Machine-learning estimates, not calculations

surrogate r2SCAN+rVV10 run on Pm-3m YB6(111) on P-3m1 ZrTe2(0001) finished: work of separation = 0.5 J/m²
surrogate r2SCAN+rVV10 run on P-3m1 SrMg2As2(0001) on Cmcm AgCuS(001) finished: work of separation = 1.2 J/m²
surrogate r2SCAN+rVV10 run on gold(111) (Fm-3m) deposited on Zr₅Si₃(0001) (P6₃/mcm) finished: work of separation = 3.6 J/m²
surrogate r2SCAN+rVV10 run on calcium oxide (100) (Fm-3m) deposited on barium trisulfide (100) (P-42₁m) finished: work of separation = 0.4 J/m²
surrogate r2SCAN+rVV10 run on YIr₂(110) (Fd-3m) deposited on tantalum nitride (10-11) (P-62m) finished: work of separation = 3.6 J/m²
surrogate r2SCAN+rVV10 run on niobium digermanide (10-10) (P6₂22) deposited on AlTi₄N₃(0001) (P6₃/mmc) finished: work of separation = 3.9 J/m²
surrogate r2SCAN+rVV10 run on Cu₃Au(111) on a TaN-terminated ditantalum nitride (10−11) substrate (remark: this method has passed no lab check, and failed one on pairs that react) finished: work of separation = 2.5 J/m²
surrogate r2SCAN+rVV10 run on thorium monotelluride (110) (Pm-3m) deposited on dititanium nitride (111) (P4₂/mnm) finished: work of separation = 2.4 J/m²
surrogate r2SCAN+rVV10 run on LaCu₂(0001) (P6/mmm) deposited on SrCuAs(0001) (P6₃/mmc) (remark: this method failed a lab check: work of separation) finished: work of separation = 1.2 J/m²
surrogate r2SCAN+rVV10 run on SrHg(110) (Pm-3m) deposited on platinum silicide (101) (Pnma) finished: work of separation = 2.2 J/m²
surrogate r2SCAN+rVV10 run on chromium tetraboride (100) (Pnnm) deposited on ruthenium disulfide (100) (Pa-3) (remark: this method failed a lab check: work of separation) finished: work of separation = 3.2 J/m²
surrogate r2SCAN+rVV10 run on terbium(10-10) (P6₃/mmc) deposited on SrPd₂(100) (Fd-3m) finished: work of separation = 2.9 J/m²
surrogate r2SCAN+rVV10 run on trinickel diselenide (10-11) (R32) deposited on silicon nitride (10-10) (P6₃/m) (remark: this method failed a lab check: work of separation) finished: work of separation = 1.5 J/m²
surrogate r2SCAN+rVV10 run on Ti₃InN(111) (Pm-3m) deposited on BiTi₈O₇(010) (Cmmm) finished: work of separation = 2.6 J/m²
surrogate r2SCAN+rVV10 run on palladium silicide (10-10) (P-62m) deposited on tin disulfide (0001) (P-3m1) (remark: this method failed a lab check: work of separation) finished: work of separation = 1 J/m²
surrogate r2SCAN+rVV10 run on palladium monogermanide (111) (Pnma) deposited on cobalt aluminide (100) (Pm-3m) finished: work of separation = 4.8 J/m²
surrogate r2SCAN+rVV10 run on Pm-3m YAg(110) on P-62m NaO(10-10) (remark: this method failed a lab check: work of separation) finished: work of separation = 3.1 J/m²
surrogate r2SCAN+rVV10 run on Co₂FeGa(100) (Fm-3m) deposited on Gd₃BiO₃(100) (C2/m) (remark: this method failed a lab check: work of separation) finished: work of separation = 2.3 J/m²
surrogate r2SCAN+rVV10 run on hafnium carbide (100) (Fm-3m) deposited on HfRu(100) (Pm-3m) finished: work of separation = 5.2 J/m²
surrogate r2SCAN+rVV10 run on barium fluoride (110) (Fm-3m) deposited on cesium peroxide (010) (Immm) finished: work of separation = 0.5 J/m²
surrogate r2SCAN+rVV10 run on P63/mmc LiO(10-12) on Fm-3m HfO2(111) finished: work of separation = 1.7 J/m²
surrogate r2SCAN+rVV10 run on cesium dichloroiodide (10-11) (R-3m) deposited on hafnium silicate (110) (I4₁/amd) finished: work of separation = 0.5 J/m²
surrogate r2SCAN+rVV10 run on scandium(0001) on a niobium monoboride (010) substrate (remark: this method has passed no lab check, and failed one on pairs that react) finished: work of separation = 3.9 J/m²
surrogate r2SCAN+rVV10 run on P42/mnm RuO2(101) on P-3m1 Ti2O(01-11) finished: work of separation = 4.6 J/m²
surrogate r2SCAN+rVV10 run on Ti₆Ge₅(010) (Ibam) deposited on MnPd(110) (P4/mmm) finished: work of separation = 3.1 J/m²
surrogate r2SCAN+rVV10 run on copper(110) (Fm-3m) deposited on barium telluride (100) (Fm-3m) (remark: this method failed a lab check: work of separation) finished: work of separation = 1 J/m²
surrogate r2SCAN+rVV10 run on R-3m Ge4As2Te7(0001) on F-43m CdS(111)B finished: work of separation = 0.4 J/m²
surrogate r2SCAN+rVV10 run on Ba₂ZnAs₂(010) (Ibam) deposited on Sr₄P₂O(001) (I4/mmm) finished: work of separation = 1.1 J/m²
surrogate r2SCAN+rVV10 run on dirhodium phosphide (111) (Fm-3m) deposited on yttrium disilicate (110) (C2/m) (remark: this method failed a lab check: work of separation) finished: work of separation = 1 J/m²
surrogate r2SCAN+rVV10 run on Ca(001) on Ga2O3(11−20) (corundum structure) (remark: this method failed a lab check: a work of adhesion's change between two substrates) finished: work of separation = 2.5 J/m²
surrogate r2SCAN+rVV10 run on TmMg(100) (Pm-3m) deposited on beryllium aluminate (101) (Pnma) (remark: this method failed a lab check: work of separation) finished: work of separation = 2 J/m²
surrogate r2SCAN+rVV10 run on ZrMo₂(110) (Fd-3m) deposited on PdHg(101) (P4/mmm) finished: work of separation = 3.3 J/m²